Estimated by a model fitted to DFT

I4/mmm WSi2 (110)/P63/mmc NbSe2 (0001) stack | ML-predicted r2SCAN+rVV10 | interfacial work of separation 1.31 J/m²
Fm-3m NdS(100) on Fm-3m PbF2(110) | ML-predicted r2SCAN+rVV10 (remark: this method failed a lab check: work of separation) | interfacial work of separation 1.16 J/m²
F-43m LiZnP (110)/Pnma LaInO3 (100) stack | ML-predicted r2SCAN+rVV10 | interfacial work of separation 1.37 J/m²
Pnma Cr3C(001) on Pm-3m LaZn(100) | ML-predicted r2SCAN+rVV10 | interfacial work of separation 3.71 J/m²
Pm-3m HfRu (100)/Fm-3m Rh (110) stack | ML-predicted r2SCAN+rVV10 | interfacial work of separation 5.83 J/m²
C2/m MnPS3 (001)/P63/mmc ScAl3C3 (0001) stack | ML-predicted r2SCAN+rVV10 | interfacial work of separation 1.16 J/m²
I-42d ZnSnSb2 (101)/P63/mmc MoTe2 (0001) stack | ML-predicted r2SCAN+rVV10 | interfacial work of separation 0.23 J/m²
P-62m Pt2Ge (10-10)/Pnma Na2S5 (011) stack | ML-predicted r2SCAN+rVV10 (remark: this method failed a lab check: work of separation) | interfacial work of separation 1.04 J/m²
I41md TaP (001)/I4/mmm ZrH2 (112) stack | ML-predicted r2SCAN+rVV10 | interfacial work of separation 4.06 J/m²
Ca(111) on Ga-ended Ti2GaC(0001) (211 MAX structure) | ML-predicted r2SCAN+rVV10 (remark: this method has passed no lab check, and failed one on pairs that react) | interfacial work of separation 2.01 J/m²
Immm V3B4(110) on I41md NbAs(101) | ML-predicted r2SCAN+rVV10 | interfacial work of separation 3.26 J/m²
R-3m Y2C (0001)/Pnma TiB (001) stack | ML-predicted r2SCAN+rVV10 | interfacial work of separation 3.11 J/m²